Surrogate-model predictions

film of hexagonal CuS (0001) on cubic V₃Si (111)
functional: surrogate r2SCAN+rVV10
work of separation: 4.3 J/m²

film of orthorhombic RuB₂ (001) on rhombohedral Ti₂O₃ (112̄0)
functional: surrogate r2SCAN+rVV10
work of separation: 3 J/m²

P63/mmc Co(0001) on F-43m InP(110)
functional: surrogate r2SCAN+rVV10
remark: this method failed a lab check: work of separation
work of separation: 2.1 J/m²

film of trigonal Hf₂N₂S (0001) on orthorhombic Ag₂SeO₄ (001)
functional: surrogate r2SCAN+rVV10
work of separation: 1.2 J/m²